Surrogate-model predictions

According to ML-predicted r2SCAN+rVV10, a film of Ca (001) on ReB2 (10−10) (remark: this method has passed no lab check, and failed one on pairs that react) has a W_sep of 2.9 J m⁻².
According to ML-predicted r2SCAN+rVV10, PdAs2 (110) covered by CuS2 (100) has a W_sep of 0.88 J m⁻².
According to ML-predicted r2SCAN+rVV10, P-6m2 WN(0001) on I4/mmm TiH2(112) has a W_sep of 3.87 J m⁻².
According to ML-predicted r2SCAN+rVV10, LuIr2 (100) covered by TaNi3 (001) has a W_sep of 4.09 J m⁻².
According to ML-predicted r2SCAN+rVV10, Rh (100) covered by hexagonal NbN (10-11) has a W_sep of 4.73 J m⁻².
According to ML-predicted r2SCAN+rVV10, AlN (10-10) covered by TlF (100) has a W_sep of 0.56 J m⁻².
At the ML-predicted r2SCAN+rVV10 level, Pt (110) covered by Ta2C (01-11) shows a W_sep of 5.16 J m⁻².
According to ML-predicted r2SCAN+rVV10, V (100) covered by Hf (10-11) has a W_sep of 4.16 J m⁻².
At the ML-predicted r2SCAN+rVV10 level, GdVO4 (110) covered by Li3PO4 (100) shows a W_sep of 0.64 J m⁻².
According to ML-predicted r2SCAN+rVV10, Sr3V2O8 (01-12) covered by Hf5Te4 (110) (remark: this method failed a lab check: work of separation) has a W_sep of 1.07 J m⁻².
According to ML-predicted r2SCAN+rVV10, BaZnF4 (110) covered by NbIr (110) (remark: this method failed a lab check: work of separation) has a W_sep of 1.62 J m⁻².
According to ML-predicted r2SCAN+rVV10, Fm-3m CoSi2(111) on I4/mcm Cr5B3(112) has a W_sep of 5.05 J m⁻².